Properties predicted by machine learning for real and hypothetical materials (not simulated directly):

Calculations on Mg0.65Zr0.24Si0.11O0.214N0.758 glass with ML-r²SCAN+rVV10 (remark: a learned potential made the glass) yield a formation energy of -1.59 eV/atom. Calculations on FeGa3(111) covered by Ti(0001) with ML-r²SCAN+rVV10 with HSE06 band edges (remark: this method failed a lab check) yield an electron barrier of 0.34 eV. Calculations on SrCdNi(PO4)2 (P-1) with ML-r²SCAN+U yield an estimated band gap of 4.01 eV. Calculations on amorphous Sb18Ge18Se59S5 with ML-r²SCAN+D3 (remark: a learned potential made the glass) yield a formation energy of -0.20 eV/atom.